# Predictions of a model fitted to DFT for possibly hypothetical materials (not simulated directly)

We ran ML-r²SCAN on Zr2ZnAl [P4/mmm] and found that its plasma frequency ωp is 4.16 eV. When Au2 Mg1 Y1 Zn2 [P-3m1, #164] is calculated with ML-r²SCAN, the plasma frequency ωp is 5.96 eV. We ran ML-r²SCAN on Ba1 Sn3 Zn4 [Pmma, #51] and found that its plasma frequency ωp is 3.24 eV. When Fe1 Lu1 Mn1 Si2 [I-4m2, #119] is calculated with ML-r²SCAN, the plasma energy ħω_p (r2SCAN) is 3.39 eV. We ran ML-r²SCAN on Fe1 Ga5 Sc3 [Amm2, #38] and found that its plasma frequency ωp is 2.15 eV. We ran ML-r²SCAN on Au1 Ba8 Ge2 [C2/m, #12] and found that its plasma frequency ωp is 1.24 eV. We ran ML-r²SCAN on Ga1 Pt3 Y4 [Pm, #6] and found that its plasma frequency ωp is 3.00 eV. We ran ML-r²SCAN on Hg1 Rh3 Te1 [Cmmm, #65] and found that its plasma frequency ωp is 3.46 eV. We ran ML-r²SCAN on Ag6 Pd1 Ti6 Y5 [Ama2, #40] and found that its plasma frequency ωp is 1.53 eV. When Rh1 S3 Sn1 [Cmc21, #36] is calculated with ML-r²SCAN, the plasma frequency ωp is 2.02 eV. When Ga1 Se8 Ti4 [F-43m, #216] is calculated with ML-r²SCAN, the plasma frequency ωp is 0.82 eV. When Fe3 Ge1 V2 [P63/mmc, #194] is calculated with ML-r²SCAN, the plasma frequency ωp is 2.27 eV. When As1 V1 [Cmcm, #63] is calculated with ML-r²SCAN, the plasma frequency ωp is 1.63 eV. When CaGe2Ga2In [P-3m1] is calculated with ML-r²SCAN, the plasma frequency ωp is 5.29 eV. When Ga7 Ge2 [Fmm2, #42] is calculated with ML-r²SCAN, the plasma frequency ωp is 8.42 eV. When Cu3 Ni2 Zn1 [Cmmm, #65] is calculated with ML-r²SCAN, the plasma frequency ωp is 5.42 eV.